Estimated by a model fitted to DFT

Compound; Space group; System; Method; Result
α-quartz GeO2; -; S(O)–W(Ge) center; ML-estimated HSE; binding energy (positive if they attract) (between neutral defects) 0.47 eV
monoclinic HfO2; P21/c; In on Hf's site next to interstitial Na; estimated HSE; binding energy (positive if they attract) (In_Hf(-1) + Na_i(-1) → In_Hf–Na_i(-2)) 0.39 eV
wurtzite AlN; -; Hf(Al)–Be(i) center; surrogate HSE; binding energy (positive if they attract) (Hf_Al(+1) + Be_i(+2) → Hf_Al–Be_i(+3)) -1.05 eV
zinc blende ZnSe; -; C(Zn)–Si(Zn) center; surrogate HSE; binding energy (positive if they attract) (C_Zn(+2) + Si_Zn(+2) → C_Zn–Si_Zn(+4)) -0.97 eV
zinc-blende GaAs; F-43m; Hf on Ga's site next to Se on As's site; ML-predicted HSE; binding energy (positive if they attract) (Hf_Ga(+1) + Se_As(+1) + 2 e⁻ → Hf_Ga–Se_As(0)) 0.14 eV
wurtzite ZnO; P63mc; Y on Zn's site next to interstitial Fe; estimated HSE; binding energy (positive if they attract) (Fermi level at mid-gap) -0.5 eV
diamond cubic Si; -; Cu(Si)–Zn(Si) center; ML-estimated HSE; binding energy (positive if they attract) (Cu_Si(0) + Zn_Si(0) → Cu_Si–Zn_Si(0)) 1.61 eV
MgO; Fm-3m; Ga on O's site next to interstitial Ni; ML-predicted HSE; binding energy (positive if they attract) (Ga_O(+3) + Ni_i(+1) → Ga_O–Ni_i(+4)) -0.57 eV